ML-r²SCAN predicts that CaAu2(SO4)4 in Fddd has a static dielectric constant κ of 6.12. ML-r²SCAN and r²SCAN+rVV10 predicts that HgCd4Te5 in R3m has a static dielectric constant κ of 12.6.